Surrogate-model predictions

ZnTe in F-43m, Zr migration by the vacancy mechanism, zinc-blende, on Zn's site, paired with a vacancy of Zn, charge -2
functional: ML-estimated r2SCAN
migration barrier: 1.47 eV

ordered zinc-blende Si₀.₅Ge₀.₅ in F-43m, #216, interstitial sulfur diffusion, charge state +2
functional: ML-estimated r2SCAN
migration barrier: 1.24 eV

Cu2O in Pn-3m, Sn migration by the interstitial mechanism, cuprite, charge +2
functional: ML-estimated HSE06
migration barrier: 0.75 eV

Sc2O3 in Ia-3, B migration by the interstitial mechanism, bixbyite, charge +1
functional: surrogate r2SCAN
migration barrier: 1.76 eV

orthorhombic disilicon dinitride oxide in Cmc2₁, #36, interstitial zirconium diffusion, charge state 0
functional: ML-estimated r2SCAN
migration barrier: 0.89 eV

ZnS in F-43m, Te migration by the interstitial mechanism, zinc-blende, charge 0
functional: ML-r2SCAN
migration barrier: 0.68 eV

3C-silicon carbide in F-43m, #216, diffusion of silicon-site bismuth via silicon vacancies, charge state +1
functional: estimated r2SCAN
migration barrier: 6.47 eV

wurtzite zinc oxide in P6₃mc, #186, interstitial silicon diffusion, charge state +2
functional: ML-HSE06
migration barrier: 1.04 eV

InP in F-43m, W migration by the interstitial mechanism, zinc-blende, charge +3
functional: estimated HSE06
migration barrier: 1.67 eV

bixbyite indium oxide in Ia-3, #206, interstitial tantalum diffusion, charge state +2
functional: ML-predicted r2SCAN
migration barrier: 1.86 eV

rock-salt magnesium oxide in Fm-3m, #225, diffusion of oxygen-site bromine via oxygen vacancies, charge state +3
functional: ML-r2SCAN
migration barrier: 2.57 eV

BAs in F-43m, H migration by the interstitial mechanism, zinc-blende, charge -1
functional: estimated r2SCAN
migration barrier: 1.26 eV